Surrogate-model predictions

1. zircon-type hafnium silicate, Bᵢ migration, q = +1: ML-DFT-HSE06 migration barrier 1.37 eV
2. SiC [P63mc], Mn migration by the interstitial mechanism, 4H, charge 0: ML-predicted DFT-r2SCAN migration barrier 2.43 eV
3. bulk 2H-tungsten diselenide, Cdᵢ migration, q = +2: ML-estimated DFT-HSE06 migration barrier 0.82 eV
4. Ir [Fm-3m], P migration by the vacancy mechanism, fcc, on Ir's site, paired with a vacancy of Ir: ML-predicted DFT-r2SCAN migration barrier 1.65 eV
5. zinc blende cadmium telluride, Cᵢ migration, q = 0: ML-estimated DFT-r2SCAN migration barrier 0.7 eV
6. ZrSiO4 [I41/amd], Cl migration by the vacancy mechanism, zircon-type, on O's site, paired with a vacancy of O, charge +1: ML-predicted DFT-r2SCAN migration barrier 4.14 eV
7. corundum alumina, Crᵢ migration, q = 0: surrogate DFT-r2SCAN migration barrier 2.95 eV
8. tetragonal strontium titanate, Wᵢ migration, q = +2: ML-predicted DFT-r2SCAN migration barrier 1.86 eV
9. AlAs [F-43m], Ca migration by the interstitial mechanism, zinc-blende, charge +2: ML-estimated DFT-r2SCAN migration barrier 1.49 eV
10. rhombohedral yttrium oxyfluoride, Nᵢ migration, q = +3: ML-predicted DFT-r2SCAN migration barrier 1.3 eV
11. ZnSe [F-43m], Co migration by the interstitial mechanism, zinc-blende, charge +1: ML-estimated DFT-r2SCAN migration barrier 0.38 eV
12. bulk 2H-tungsten disulfide, Cuᵢ migration, q = +2: estimated DFT-r2SCAN migration barrier 0.63 eV
13. rock salt titanium nitride, vacancy-mediated C diffusion on the Ti sublattice: ML-estimated DFT-r2SCAN migration barrier 3.45 eV
14. rutile germanium dioxide, Nbᵢ migration, q = +5: surrogate DFT-HSE06 migration barrier 1.54 eV
15. hexagonal lanthanum oxide, Brᵢ migration, q = -1: surrogate DFT-r2SCAN migration barrier 1 eV
16. β-gallium oxide, Auᵢ migration, q = +2: ML-estimated DFT-r2SCAN migration barrier 0.65 eV
17. LaAlO3 [R-3c], Pt migration by the interstitial mechanism, rhombohedral, charge 0: ML-predicted DFT-r2SCAN migration barrier 1.61 eV
18. zinc blende gallium antimonide, Tiᵢ migration, q = +2: ML-DFT-r2SCAN migration barrier 1.26 eV
19. fcc rhodium, vacancy-mediated Hf diffusion on the Rh sublattice: ML-estimated DFT-r2SCAN migration barrier 1.94 eV
20. Y3Al5O12 [Ia-3d], Ta migration by the interstitial mechanism, garnet, charge +5: ML-estimated DFT-r2SCAN migration barrier 1.79 eV
21. zinc blende boron nitride, Crᵢ migration, q = +2: ML-DFT-HSE06 migration barrier 2.45 eV
22. zinc blende indium phosphide, vacancy-mediated Se diffusion on the P sublattice, q = -2: ML-estimated DFT-HSE06 migration barrier 2.45 eV
23. zinc blende gallium arsenide, Taᵢ migration, q = +5: ML-estimated DFT-r2SCAN migration barrier 2.41 eV
24. monoclinic zirconia, Crᵢ migration, q = 0: ML-DFT-HSE06 migration barrier 2.46 eV
25. wurtzite beryllium oxide, Geᵢ migration, q = +2: ML-DFT-r2SCAN migration barrier 1.72 eV
26. LiTaO3 [R3c], Ni migration by the interstitial mechanism, rhombohedral, charge +3: ML-estimated DFT-r2SCAN migration barrier 2.07 eV
27. zinc blende boron arsenide, Zrᵢ migration, q = 0: ML-predicted DFT-HSE06 migration barrier 2.72 eV
28. wurtzite zinc oxide, vacancy-mediated Ge diffusion on the Zn sublattice, q = -2: surrogate DFT-r2SCAN migration barrier 1.37 eV
29. GaN [P63mc], Ta migration by the interstitial mechanism, wurtzite, charge +1: estimated DFT-HSE06 migration barrier 1.41 eV
30. CoSi2 [Fm-3m], Ni migration by the vacancy mechanism, fluorite-type, on Si's site, paired with a vacancy of Si: estimated DFT-r2SCAN migration barrier 1.93 eV
31. diamond-cubic silicon, vacancy-mediated Mn diffusion on the Si sublattice, q = +1: surrogate DFT-r2SCAN migration barrier 1.52 eV
32. tetragonal tin monoxide, Pdᵢ migration, q = +2: ML-estimated DFT-r2SCAN migration barrier 0.92 eV